Compound; Method; Remark; Result
a-Ge0.73Y0.27O1.29N0.38; ML-HSE06; a learned potential made the glass; estimated bandgap with tail states 3.86 eV
Ga71Ge6Si23 metallic glass (at.%); ML-HSE06; a learned potential made the glass; estimated band gap (tail states excluded) 1.96 eV
amorphous Ge18Ga16Se46Te20; ML-HSE06; a learned potential made the glass; estimated band gap (tail states excluded) 1.80 eV
amorphous Si37Sr36Al27 oxynitride with 27% N; ML-r²SCAN; a learned potential made the glass; estimated bandgap with tail states 3.02 eV
a-Si0.96Y0.04O1.81N0.12; ML-HSE06; a learned potential made the glass; estimated bandgap with tail states 5.37 eV
a-Si0.63Ta0.37O1.16N0.68; ML-r²SCAN; a learned potential made the glass; estimated bandgap with tail states 2.38 eV
a-Si11Sb16Se73 (at.%); ML-HSE06; a learned potential made the glass; estimated band gap (tail states excluded) 1.94 eV
amorphous As6Sb9Te60Se25; ML-HSE06; a learned potential made the glass; estimated band gap (tail states excluded) 1.26 eV
a-Si5As6Se89 (at.%); ML-r2SCAN+D3; a learned potential made the glass; estimated band gap (tail states excluded) 1.69 eV
a-Si0.59Ta0.28Al0.13O1.51N0.38; ML-HSE06; a learned potential made the glass; estimated bandgap with tail states 3.69 eV
a-Ga4Si7Sb36Se53 (at.%); ML-r2SCAN+D3; a learned potential made the glass; estimated band gap (tail states excluded) 1.48 eV
a-Ge23Sb19S58 (at.%); ML-HSE06; a learned potential made the glass; estimated band gap (tail states excluded) 2.41 eV
amorphous Al65Y28La7 oxynitride with 35% N; ML-r²SCAN; a learned potential made the glass; estimated bandgap with tail states 2.97 eV
amorphous Ta33Mg28Si27Al12 oxide; ML-HSE06; a learned potential made the glass; estimated bandgap with tail states 5.09 eV
amorphous Si58Al28Y14 oxynitride with 15% N; ML-HSE06; a learned potential made the glass; estimated bandgap with tail states 4.85 eV
a-Si0.81La0.19O1.46N0.3; ML-HSE06; a learned potential made the glass; estimated bandgap with tail states 4.75 eV
amorphous Ta74Mg26 oxynitride with 9% N; ML-r²SCAN; a learned potential made the glass; estimated bandgap with tail states 3.20 eV
a-Ge7Sb16Te77 (at.%); ML-HSE06; a learned potential made the glass; estimated band gap (tail states excluded) 1.13 eV
a-Ge16Si10Te74 (at.%); ML-r2SCAN+D3; a learned potential made the glass; estimated band gap (tail states excluded) 1.00 eV
a-Si7Sb15S78 (at.%); ML-HSE06; a learned potential made the glass; estimated band gap (tail states excluded) 2.41 eV
a-Si0.84Y0.13Ta0.03O1.39N0.37; ML-r²SCAN; a learned potential made the glass; estimated bandgap with tail states 3.50 eV
a-(SiO2)0.667(Y2O3)0.227(Al2O3)0.107; ML-HSE06; a learned potential made the glass; estimated bandgap with tail states 5.74 eV
a-Ga11Ge7Te82 (at.%); ML-r2SCAN+D3; a learned potential made the glass; estimated band gap (tail states excluded) 0.90 eV
a-Si28As14Se58 (at.%); ML-HSE06; a learned potential made the glass; estimated band gap (tail states excluded) 2.73 eV